compound	symmetry	theory	lead of parallel spins over the best other order [meV per magnetic atom]
Ta₂MoTe₄	P1̄	ML-r2SCAN+rVV10	-4
Hf₂Fe₇GeIr₁₅	Pm	ML-DFT (r2SCAN)	-72